A fitted model's guesses for real and hypothetical materials (not first-principles results)

compound; space group; case; method; remark; ε(−/0) − Ev [eV]
Cu₆PaVSe₈; F4̄3m, No. 216; point defect v_V; ML-HSE06 hybrid DFT; further charges may be stable; 0.64